Fm-3m Li2Se(110) on C2/c GdNbO4(010); ML-r2SCAN+rVV10 with HSE06 band edges (remark: 4f levels left out); valence band offset Ev(Li2Se) − Ev(GdNbO4) 2.74 eV
Ca3Mg5MnSi8O25 in Cmmm; ML-DFT-r2SCAN; lattice contribution to the thermal conductivity at 300 K (directional average, single isotope per element, r2SCAN + BTE) 5.2 W/mK
InxAl1−xAs (x = 0.8125)/CdS1−xSex (x = 0.1875) heterostructure on InP(110); ML-HSE06+SOC (remark: this method failed a lab check); valence band offset Ev(In0.8125Al0.1875As) − Ev(CdS0.8125Se0.1875) 1.27 eV
LaxBi1−xLuO3 (x = 0.5)/NaSbO3 heterostructure on Ba0.5Sr0.5ZrO3(001); an ML model of a dielectric-dependent hybrid+SOC (remark: this method failed a lab check); valence band offset Ev(La0.5Bi0.5LuO3) − Ev(NaSbO3) 1.18 eV
CoRhPt in C2/m; ML-DFT-r2SCAN; predicted VBM–CBM gap 0.00 eV
Te dissolved in Mo at 550 K; ML-DFT-r2SCAN; free energy of grain boundary segregation -1.37 eV
amorphous Sn91Ti9 oxide; ML-r2SCAN+rVV10 (remark: a learned potential made the glass); Young's modulus E 128 GPa
La2V3CuPd9 in P-4n2; ML-DFT-r2SCAN (remark: without LO-TO splitting); ω_max(Γ) 256 cm⁻¹
Ag2CuAsS4 in I-4, (110) surface, from the bulk band edges; ML-DFT-HSE06; ionization potential (IP) 6.39 eV
BaB in Pnma; ML-r2SCAN, quasi-harmonic to first order; αV/3 at 300 K (r2SCAN) 16.7 ×10⁻⁶ K⁻¹
Fe2ZrNa4O in R-3m; ML-DFT-r2SCAN; enthalpy of formation -0.35 eV per atom
tantalum in Im-3m, dilute Mn solute; ML-DFT-r2SCAN; solution energy referenced to the solute's elemental chemical potential 0.27 eV
platinum(III) oxide in P2/m, (001) face; ML-DFT-r2SCAN; vacuum work function 6.54 eV
tetragonal BaTe3(101)/tetragonal BaTiO3(210) heterostructure; ML-r2SCAN+rVV10 with HSE06 band edges; valence band offset Ev(BaTe3) − Ev(BaTiO3) 1.96 eV
KCeThTe6 in Amm2; ML-DFT-r2SCAN; K0 27.0 GPa
Ra3SrTi4O12 in P21212; ML-r2SCAN+rVV10; enthalpy of formation -3.42 eV per atom
Ga27As26N in F-43m; ML-DFT-r2SCAN; high-frequency dielectric constant ε∞ (r2SCAN) 12.2
La2PtO5 in P42/m; ML-DFT-HSE06; optical dielectric constant 4.90
SrP3 in C2/m, Si_P defect; ML-DD-RSH-CAM (remark: further charges may be stable); (0/−1) level relative to the valence band maximum 0.08 eV
a-Sr0.34Zr0.28Si0.23Ti0.15O1.66; ML-r2SCAN+rVV10 (remark: a learned potential made the glass); mass density ρm 4.16 g/cm3
NaGdMgWO6 in P21, (101) surface, from the bulk band edges; ML-DFT-HSE06; ionization potential (IP) 6.66 eV
Bi3Ca on amorphous SiO2; ML-DFT-r2SCAN (remark: a learned potential made the glass); unrelaxed work of separation 0.81 J/m²
Y3Co2Nb7 in R-3m; ML-DFT-r2SCAN; K0 118 GPa
a-Ta0.77Zr0.23O2.39; ML-DFT-r2SCAN (remark: a learned potential made the glass); dielectric constant κ (static) 19.8
Sc2IrO5 in Cmcm; ML-DFT-r2SCAN; K0 175 GPa
Bi6TiO14 in R32, calculated at 300 K; ML-DFT-r2SCAN; lattice thermal conductivity without isotope scattering 1.58 W/mK
Pb2(BF4)F3 in P4bm, neutral V_F defect, F-rich chemical potentials; ML-r2SCAN+rVV10; formation energy E_f 5.11 eV
VP deposited on AlGaN2(10-10); ML-r2SCAN with HSE06 band edges (remark: this method failed a lab check); ΦBn 1.67 eV
CsMnP in P4/nmm; ML-DFT-r2SCAN (remark: without LO-TO splitting); ω_max(Γ) 287 cm⁻¹
SnMgSi2O6 in C2/c; ML-DFT-r2SCAN; high-frequency dielectric constant ε∞ (r2SCAN) 3.39
NaTaO3/NaSbO3 heterostructure on La0.5Y0.5AlO3(001); an ML model of a dielectric-dependent hybrid+SOC (remark: this method failed a lab check); conduction band offset Ec(NaSbO3) − Ec(NaTaO3) -1.12 eV
KRb3Li2Fe6Br24 in P1; ML-DFT-HSE06; predicted VBM–CBM gap 2.73 eV